Machine-learning estimates, not calculations

When diffusion of interstitial Re in rutile titanium dioxide (triply positive) is calculated with estimated DFT (r2SCAN), the migration barrier is 1.97 eV.
When a La–Si defect pair (La_Ge–Si_Ge) in hexagonal germanium dioxide is calculated with ML-predicted hybrid DFT (HSE06) (remark: shallow levels aren't counted), the transition level above valence band (+2/+1) is 0.61 eV.